Estimates, from a fitted model

Columns: ML-estimated Debye temperature [K]; ML-estimated highest optical phonon frequency [cm^-1]; ML-estimated bulk modulus B [GPa]; ML-estimated formation enthalpy per atom [eV/atom]
hexagonal Co₂Pt₅ (P6₃/mmc), 284, 218, 252, -0.08
TiSnTe₆, 164, 254, 28.9, -0.41
hydrogen selenide (H₂Se), 166, 3077, 7.9, -0.06
Ca7Ge9In2Pd6, 280, 253, 73, -0.73
ZrS₁.₉Se₀.₁, 274, 339, 38.8, -1.75
cubic Ne₀.₉Cl₀.₁ (Fm-3m), 114, 1203, 2.66, -1.02
LuNi₂Co₂H, 347, 579, 152, -0.33
SrCr₂P₂, 345, 370, 71, -0.75